Machine-learned estimates follow: all values approximate what the named method would give, and none is a calculation or measurement. Some random noise has been added.

In the case of the Sn(100)/TiSi(210) interface after the addition of boron at an areal density of 4.1 nm^-2 (remark: not checked against measurements), the work of adhesion (energy per area to part the interface into relaxed surfaces, leaving the impurity where the energy is lower) from ML-estimated r2SCAN is 1.5 J/m2.
In the ML-estimated r2SCAN description of the Au(111)/Ta2Si(112) junction incorporating a sheet density of 8.0e14 hydrogen atoms per cm² (remark: not checked against measurements), the relaxed adhesion energy (work per area to split the interface, minimized over which surface keeps the impurity) is 1.6 J/m2.
With ML-estimated r2SCAN+rVV10, the interfacial work of separation for the Ag(001)/MgF2(100) boundary decorated with 1.00 ML of fluorine (remark: this method failed a lab check: a work of adhesion's change between two substrates) is 1.05 J/m2.
For Pt(001) on WO3(001) with sulfur at an areal density of 2.8 nm^-2 trapped beneath the film (remark: not checked against measurements), the interfacial work of separation (both surfaces relaxed, impurity retained by the one that binds it more strongly) at the ML-estimated r2SCAN level of theory is 0.2 J/m2.
The ML-estimated r2SCAN+rVV10 number for the interfacial work of separation (both surfaces relaxed, impurity retained by the one that binds it more strongly) of the Al(111)/MgF2(110) junction incorporating 2/3 ML of sulfur (remark: this method failed a lab check: a work of adhesion's change between two substrates) is about 0.5 J/m2.
The relaxed separation energy per unit area obtained with ML-estimated r2SCAN for the interface between Cu(001) and MgB2(10-11) containing 0.38 ML of fluorine (remark: not checked against measurements) is 0.4 J/m2.
For the impurity-modified work of separation for the Ca(111)/ScB2(10-11) interface with 3/4 ML of boron (remark: not checked against measurements), the ML-estimated r2SCAN value is 2.2 J/m2.
For a system consisting of Ta(110) on bixbyite-type In2O3(110) with nitrogen at 4.1 atoms per nm² where the two meet (remark: not checked against measurements), the ML-estimated r2SCAN work of separation after relaxation is 2.2 J/m2.
What does ML-estimated r2SCAN+rVV10 give for the relaxed interfacial work of separation of an overlayer of Mo(110) on AlPO4(10-12) with 7.4e14 boron atoms per square centimetre at the buried interface (remark: this method failed a lab check: a work of adhesion's change between two substrates)? 1.0 J/m2.
At the ML-estimated r2SCAN level, the relaxed work of separation (cost per unit area of detaching the film, with the impurity on the more favourable face) for YB-terminated YB2(11-21) covered first with fluorine impurities at 1.0e15 cm⁻² and then with Nb(110) (remark: not checked against measurements) is 1.18 J/m2.
Our ML-estimated r2SCAN estimate of the work of adhesion (energy per area to part the interface into relaxed surfaces, leaving the impurity where the energy is lower) for TiN(001) in contact with Ti-terminated Ti3AlC2(0001) across an interface containing carbon impurities at 1.3e15 cm⁻² (remark: not checked against measurements) is 1.0 J/m2.
This section concerns CuAu(101) on SnO2(101) with a sheet density of 3.7e14 nitrogen atoms per cm² between them (remark: not checked against measurements), whose relaxed separation work in ML-estimated r2SCAN is 1.0 J/m2.
The ML-estimated r2SCAN data give the work of adhesion (energy per area to part the interface into relaxed surfaces, leaving the impurity where the energy is lower) for a film of Al(001) on MgB2(10-11) with fluorine at 1 monolayer coverage at the interface (remark: not checked against measurements) as 0.80 J/m2.
